Surrogate-model predictions

With estimated r2SCAN, we obtain for Co_i migration in monoclinic ZrO2 [P21/c] (monoclinic, 3+ charge state) a migration barrier of 3.26 eV.
With ML-estimated r2SCAN, we obtain for B_i migration in tetragonal HfSiO4 [I41/amd] (zircon-type, 1+ charge state) a migration barrier of 1.23 eV.
With ML-HSE06, we obtain for Al migration by the interstitial mechanism in HfO2 [P21/c] (monoclinic, charge +1) a migration barrier of 2.53 eV.
Calculations on S migration by the vacancy mechanism in TiN [Fm-3m] (rock-salt, on Ti's site, paired with a vacancy of Ti) with ML-estimated r2SCAN yield a migration barrier of 3.68 eV.
With surrogate HSE06, we obtain for Ta_i migration in cubic SiC [F-43m] (3C, 2+ charge state) a migration barrier of 1.87 eV.
Calculations on vacancy-mediated Nb diffusion on the Sc sublattice in cubic Sc2O3 [Ia-3] (bixbyite, 1- charge state) with estimated r2SCAN yield a migration barrier of 3.35 eV.
Calculations on Mo migration by the interstitial mechanism in CdTe [F-43m] (zinc-blende, charge +2) with ML-r2SCAN yield a migration barrier of 0.81 eV.
With ML-estimated r2SCAN, we obtain for interstitial vanadium diffusion in cubic Cu2O [Pn-3m] (cuprite, 3+ charge state) a migration barrier of 0.8 eV.
Calculations on In migration by the interstitial mechanism in LaAlO3 [R-3c] (rhombohedral, charge +1) with ML-predicted HSE06 yield a migration barrier of 1.05 eV.
With estimated HSE06, we obtain for Ga_i migration in hexagonal WSe2 [P63/mmc] (bulk 2H, 3+ charge state) a migration barrier of 1.23 eV.
Calculations on vacancy-mediated Al diffusion on the Si sublattice in orthorhombic TiSi2 [Fddd] (C54) with ML-predicted r2SCAN yield a migration barrier of 1.04 eV.
Calculations on Fe_i migration in cubic In2O3 [Ia-3] (bixbyite, 1+ charge state) with ML-predicted HSE06 yield a migration barrier of 0.57 eV.
With ML-predicted r2SCAN, we obtain for Lu migration by the interstitial mechanism in GeO2 [P42/mnm] (rutile, charge +3) a migration barrier of 1.67 eV.
Calculations on Al migration by the interstitial mechanism in SrTiO3 [I4/mcm] (tetragonal, charge +3) with estimated r2SCAN yield a migration barrier of 1.04 eV.
With estimated r2SCAN, we obtain for Br migration by the interstitial mechanism in ZnSe [F-43m] (zinc-blende, charge +3) a migration barrier of 1.27 eV.
With ML-r2SCAN, we obtain for N_i migration in tetragonal SnO2 [P42/mnm] (rutile, 3- charge state) a migration barrier of 1.39 eV.
With ML-r2SCAN, we obtain for S_i migration in cubic C [Fd-3m] (diamond-cubic, 2- charge state) a migration barrier of 4.07 eV.
With surrogate HSE06, we obtain for Be_i migration in trigonal La2O3 [P-3m1] (hexagonal, neutral charge state) a migration barrier of 1.2 eV.
With ML-estimated HSE06, we obtain for Co_i migration in hexagonal ZnO [P63mc] (wurtzite, 1+ charge state) a migration barrier of 0.76 eV.
With ML-estimated r2SCAN, we obtain for Ga migration by the interstitial mechanism in ZnTe [F-43m] (zinc-blende, charge +1) a migration barrier of 0.98 eV.
Calculations on Ti migration by the vacancy mechanism in GaSb [F-43m] (zinc-blende, on Ga's site, paired with a vacancy of Ga, charge -2) with ML-predicted r2SCAN yield a migration barrier of 1.75 eV.
With ML-predicted HSE06, we obtain for Ge_i migration in cubic BN [F-43m] (zinc-blende, 2+ charge state) a migration barrier of 2.75 eV.
Calculations on interstitial vanadium diffusion in cubic CaF2 [Fm-3m] (fluorite-type, 1+ charge state) with estimated r2SCAN yield a migration barrier of 1.48 eV.
With ML-estimated HSE06, we obtain for Pd_i migration in tetragonal InGaAs2 [P-4m2] (ordered zinc-blende, 2+ charge state) a migration barrier of 0.52 eV.